Estimated by a model fitted to DFT

quartz (silica) (P3_221), magnesium–oxygen defect pair (Mg_Si–O_i)
functional: estimated HSE06
binding energy (positive if they attract) (Mg_Si(-2) + O_i(0) → Mg_Si–O_i(-2)): 0.6 eV